{"compound": "Ba₀.₅Pb₀.₅TiO₃/K₀.₅Na₀.₅NbO₃ heterojunction, coherently strained to (001)-oriented SrTiO₃", "method": "an ML model of a dielectric-dependent hybrid + SOC", "remark": "this method failed a lab check", "hole barrier from the first layer into the second [eV]": 1.04}
{"compound": "β-Al₀.₅In₀.₂₅Ga₁.₂₅O₃/β-AlGaO₃ heterojunction, coherently strained to (2̄01)-oriented β-Ga₂O₃", "method": "an ML model of a dielectric-dependent hybrid + SOC", "remark": "this method failed a lab check", "hole barrier from the first layer into the second [eV]": 0.33}
{"compound": "SrHf0.5Ti0.5O3/LaScO3 on Ba0.5Ca0.5HfO3(001)", "method": "an ML model of a dielectric-dependent hybrid + SOC", "remark": "this method failed a lab check", "hole barrier from the first layer into the second [eV]": -0.06}
{"compound": "β-Al1.25In0.5Ga0.25O3/β-Al0.25In0.5Ga1.25O3 on β-Ga2O3(−201)", "method": "an ML model of a dielectric-dependent hybrid + SOC", "remark": "this method failed a lab check", "hole barrier from the first layer into the second [eV]": -0.29}
{"compound": "β-AlGaO3/β-Al0.75Ga1.25O3 on β-In0.25Ga1.75O3(010)", "method": "an ML model of a dielectric-dependent hybrid + SOC", "remark": "this method failed a lab check", "hole barrier from the first layer into the second [eV]": -0.03}
{"compound": "La0.5Bi0.5ScO3/LaScO3 on SrSnO3(001)", "method": "an ML model of a dielectric-dependent hybrid + SOC", "remark": "this method failed a lab check", "hole barrier from the first layer into the second [eV]": 0.77}
{"compound": "BaHf0.5Ti0.5O3/La0.5Bi0.5YO3 on PrScO3(001)", "method": "an ML model of a dielectric-dependent hybrid + SOC", "remark": "this method failed a lab check", "hole barrier from the first layer into the second [eV]": -1.14}
{"compound": "β-(In₀.₂₅Ga₀.₇₅)₂O₃/β-Ga₂O₃ heterojunction, coherently strained to (001)-oriented β-Ga₂O₃", "method": "an ML model of a dielectric-dependent hybrid + SOC", "remark": "this method failed a lab check", "hole barrier from the first layer into the second [eV]": 0.11}
{"compound": "β-Al1.25Ga0.75O3/β-Al1.25In0.5Ga0.25O3 on β-Al0.75Ga1.25O3(−201)", "method": "an ML model of a dielectric-dependent hybrid + SOC", "remark": "this method failed a lab check", "hole barrier from the first layer into the second [eV]": -0.48}
{"compound": "β-Al₁.₂₅In₀.₅Ga₀.₂₅O₃/β-Al₀.₅In₀.₅GaO₃ heterojunction, coherently strained to (2̄01)-oriented β-Al₁.₅In₀.₂₅Ga₀.₂₅O₃", "method": "an ML model of a dielectric-dependent hybrid + SOC", "remark": "this method failed a lab check", "hole barrier from the first layer into the second [eV]": -0.32}
{"compound": "β-Ga₂O₃/β-AlIn₀.₂₅Ga₀.₇₅O₃ heterojunction, coherently strained to (001)-oriented β-Al₁.₅Ga₀.₅O₃", "method": "an ML model of a dielectric-dependent hybrid + SOC", "remark": "this method failed a lab check", "hole barrier from the first layer into the second [eV]": 0.07}
{"compound": "NaNbO₃/BiAl₀.₅Sc₀.₅O₃ heterojunction, coherently strained to (001)-oriented KNbO₃", "method": "an ML model of a dielectric-dependent hybrid + SOC", "remark": "this method failed a lab check", "hole barrier from the first layer into the second [eV]": -0.49}